# A fitted model's guesses for materials that may not exist

When Ba8Y3U4CuS24 (space group #14) is calculated with ML-r²SCAN, the mean electron mass is 11 electron masses.
We ran ML-r2SCAN+rVV10 on MgTa2O6 (space group #12) and found that its mean electron mass is 1.5 electron masses.
We ran ML-r²SCAN on BaTiGeO5 (space group #14) and found that its mean electron mass is 1.7 electron masses.
We ran ML-r2SCAN+rVV10 on Cu2H10C13SeO4 (space group #6) and found that its mean electron mass is 3 electron masses.
When KSb(SO4)2 (space group #14) is calculated with ML-r²SCAN, the mean electron mass is 4 electron masses.
When Cs2KSmCl6 (space group #1) is calculated with ML-r2SCAN+rVV10, the mean electron mass is 4 electron masses.
We ran ML-r2SCAN+rVV10 on C18Li15ClO6 (space group P-1) and found that its mean electron mass is 1.8 electron masses.
We ran ML-r²SCAN on ordered Hf0.5Zr0.5TeMoO8 (space group #2) and found that its mean electron mass is 1.1 electron masses.
We ran ML-r²SCAN on ordered Sb2Te1.5S1.5 (space group #160) and found that its mean electron mass is 0.25 electron masses.
When Sc9Ti3N13 (space group R3) is calculated with ML-r²SCAN, the mean electron mass is 0.5 electron masses.
When Cu2CdGeTe3Se (space group #5) is calculated with ML-r2SCAN+rVV10, the mean electron mass is 0.13 electron masses.
When BaZn3Se4 (space group #152) is calculated with ML-r2SCAN+rVV10, the mean electron mass is 0.19 electron masses.
When BaSr2As2S6 (space group #9) is calculated with ML-r²SCAN, the mean electron mass is 1.9 electron masses.
We ran ML-r2SCAN+rVV10 on Y2Te5O13 (space group #2) and found that its mean electron mass is 1.6 electron masses.
We ran ML-r²SCAN on CaSnO3 (space group Cmcm) and found that its mean electron mass is 0.4 electron masses.
We ran ML-r²SCAN on Hg2ZnS3 (space group P3m1) and found that its mean electron mass is 0.08 electron masses.